Machine-learning estimates, not calculations

Crystal, Method, Remark, Work of separation W_sep [J/m^2]
trigonal BeF2 (10-10) on top of orthorhombic BeSiN2 (010), ML-estimated r²SCAN+rVV10, -, 2.3
orthorhombic Sc2S3 (001) on top of tetragonal CdZnTe2 (112) [zincblende (110)], ML-estimated r²SCAN+rVV10, -, 0.42
orthorhombic Cr3C2 (101) on top of tetragonal ZnSiAs2 (101), ML-estimated r²SCAN+rVV10, this method failed a lab check: work of separation, 2.13
P-3m1 HfTe2(0001) on Fm-3m Au(111), ML-estimated r²SCAN+rVV10, -, 0.74
Fm-3m AcH2(111) on Pm-3m FeNi3(111), ML-estimated r²SCAN+rVV10, -, 2.41
Fm-3m Al(111) on Cmcm NiB(010), ML-estimated r²SCAN+rVV10, -, 2.59
tetragonal ZnSnAs2 (110) on top of monoclinic XeF4 (10-2), ML-estimated r²SCAN+rVV10, -, 1.78
B2 VTc (100) on top of zinc-blende ZnTe (110), ML-estimated r²SCAN+rVV10, this method failed a lab check: work of separation, 2.26